| compound | symmetry | system | method | remark | result |
|---|---|---|---|---|---|
| orthorhombic Cs2InAsTe | No. 57 | temperature: 300 K | ML-r²SCAN+rVV10 | - | lattice thermal conductivity κ_pure of isotopically pure material 0.47 W/(m·K) |
| hexagonal La3NiPt2Mg3 | No. 189 | - | ML-r²SCAN | - | B0 71 GPa |
| Mn3Al on amorphous ZrO2 | - | - | ML-r²SCAN | a learned potential made the glass | unrelaxed work of adhesion 2.34 J/m^2 |
| monoclinic La7Lu2InO15 | No. 5 | Lu self-interstitial (Lu_i), Δμ at the growth limit of lowest defect ΔHf | ML-r²SCAN with HSE06 band edges | further charges may be stable | defect formation energy at mid-gap 2.25 eV |
| Cu3TaSn3S | R3m | Cu and Ta on each other's sites, charge: 0 | ML-r²SCAN | - | formation energy of a pair of neighbouring anti-site defects 1.97 eV |
| Cd3CuSeS | P21/m | - | ML-HSE06+D3 | - | estimated energy gap 0.00 eV |
| C14H18BrNOS | P21 | - | ML-HSE06 | - | estimated energy gap 4.58 eV |
| orthorhombic V12Ge3Sb | No. 47 | - | ML-r²SCAN | - | formation enthalpy -0.34 eV/atom |
| crystalline Mo3ScN4/a-HfO2 stack, with 7 O/nm² at the interface | - | - | ML-r²SCAN | a learned potential made the glass; this method failed a lab check | effective work function 5.03 eV |
| orthorhombic Ga2As10Au2C3 | No. 62 | - | ML-r²SCAN | - | estimated energy gap 0.16 eV |
| orthorhombic LiMoRuIn | No. 59 | - | ML-r²SCAN | - | intrinsic resistivity at 300 K 40.1 uOhm cm |
| rhombohedral Ca2Mg16Nb | No. 160 | neutral vacancy on the Ca sublattice (VCa), Ca-rich limit | ML-r²SCAN | - | formation enthalpy 2.12 eV |